Estimates for ideal, clean interfaces

At the ML-predicted r²SCAN+rVV10 level, P63/mmc MnBi(10-10) on P42/mnm RuO2(110) shows a work of separation per unit area of 1.76 J/m2.
At the ML-predicted r²SCAN+rVV10 level, P63/mmc NiSb(0001) on Im-3m Nb(100) shows a work of separation per unit area of 4.62 J/m2.
According to ML-predicted r²SCAN+rVV10, a Hf(0001) coating on Pd-terminated PdCoO2(0001) (remark: this method has passed no lab check, and failed one on pairs that react) has an interface separation energy of 6.06 J/m2.
At the ML-predicted r²SCAN+rVV10 level, Fm-3m BaTe(100)/Fd-3m Ge(100) shows a work of separation per unit area of 0.6 J/m2.
According to ML-predicted r²SCAN+rVV10, P6/mmm TaB2(0001)/Pnma PdGe(011) has a work of separation per unit area of 3.42 J/m2.
According to ML-predicted r²SCAN+rVV10, F-43m TiCoSb(110)/I-42d CuGaSe2(101) has a work of separation per unit area of 1.42 J/m2.
According to ML-predicted r²SCAN+rVV10, P4/mbm Ta3B2(100) on P21/m TaSe3(001) has a work of separation per unit area of 2.11 J/m2.
According to ML-predicted r²SCAN+rVV10, Im-3m Fe(111)/Pm-3m HoRh(111) has a work of separation per unit area of 3.7 J/m2.
According to ML-predicted r²SCAN+rVV10, a Sr(111) coating on B-terminated VB2(0001) (remark: this method has passed no lab check, and failed one on pairs that react) has an interface separation energy of 2.94 J/m2.
According to ML-predicted r²SCAN+rVV10, a Pt3Sn(111) coating on MgF2(110) (remark: this method failed a lab check: a work of adhesion's change between two substrates) has an interface separation energy of 0.52 J/m2.
According to ML-predicted r²SCAN+rVV10, Fm-3m SnF3(100)/Fm-3m NiO(100) has a work of separation per unit area of 0.85 J/m2.
At the ML-predicted r²SCAN+rVV10 level, Fm-3m YP(100)/Fm-3m Pt(100) shows a work of separation per unit area of 3.27 J/m2.
According to ML-predicted r²SCAN+rVV10, Pm-3m MgPd(100) on Fddd TiGe2(111) has a work of separation per unit area of 2.81 J/m2.
At the ML-predicted r²SCAN+rVV10 level, R-3m Sb(0001)/Fm-3m CaF2(110) (remark: this method failed a lab check: work of separation) shows a work of separation per unit area of 0.26 J/m2.
According to ML-predicted r²SCAN+rVV10, Pmmn Cu3Ge(100)/Pnma TcP3(100) (remark: this method failed a lab check: work of separation) has a work of separation per unit area of 2.14 J/m2.
At the ML-predicted r²SCAN+rVV10 level, P4/mmm TaRu(101) on F-43m InSb(110) (remark: this method failed a lab check: work of separation) shows a work of separation per unit area of 1.92 J/m2.
According to ML-predicted r²SCAN+rVV10, Fm-3m PaAs(100) on Pnma SrNbO3(010) has a work of separation per unit area of 2.34 J/m2.
According to ML-predicted r²SCAN+rVV10, an In(101) coating on Sr2TiO4(001) (remark: this method failed a lab check: a work of adhesion's change between two substrates) has an interface separation energy of 0.72 J/m2.
According to ML-predicted r²SCAN+rVV10, Pnma HfSi(001)/P-3m1 BaMg2P2(0001) (remark: this method failed a lab check: work of separation) has a work of separation per unit area of 1.43 J/m2.
According to ML-predicted r²SCAN+rVV10, P21/m TaSe3(001)/Fm-3m HfO2(110) (remark: this method failed a lab check: work of separation) has a work of separation per unit area of 0.54 J/m2.
According to ML-predicted r²SCAN+rVV10, a Hf(0001) coating on TiC(110) (remark: this method has passed no lab check, and failed one on pairs that react) has an interface separation energy of 4.94 J/m2.
At the ML-predicted r²SCAN+rVV10 level, a Tl(0001) coating on Ca-terminated CaZrO3(010) (remark: this method failed a lab check: a work of adhesion's change between two substrates) shows an interface separation energy of 0.57 J/m2.
At the ML-predicted r²SCAN+rVV10 level, Cmcm ZrGe2(001)/Pbcn Mo2C(111) shows a work of separation per unit area of 3.08 J/m2.
At the ML-predicted r²SCAN+rVV10 level, F-43m ZnSe(100)/Cmc21 Ca3Ti2O7(100) shows a work of separation per unit area of 1.13 J/m2.